Estimates, from a fitted model

Columns: ML-estimated band gap [electronvolts]; ML-estimated volume per atom [Å³]
Zn₀.₀₈Mn₂.₉₂O₄ = 2.1 10.82
SrIn2Se4 = 2.4 28.9
Sr0.6Ca1.4Pb = 0.51 34.7
SbS₃N₂F₁₅ = 5.4 15.53
Sc₆Al₂Co₇O₁₉ = 2.9 11.02
Be₀.₄Zn₀.₆O = 4.6 9.75
Lu₆Ir₀.₅Ge₀.₅O₁₂ = 2.1 12.91
MgP (Pbca) = 1.5 19.64
Li₂H₂N = 4.0 8.45
K₂SnF₄ = 5.0 18.59
NaInSn₂Se₆ = 1.8 27.7
PbSe₀.₉₁S₀.₀₉ = 0.23 28.5
TePbSe3 = 1.0 28.1
Dy₀.₀₄Tm₀.₉₆VO₄ = 3.7 12.98
AgK₂O₄P = 3.7 16.00
Al0.45Be0.55Sb0.42Te0.58 = 2.0 25.3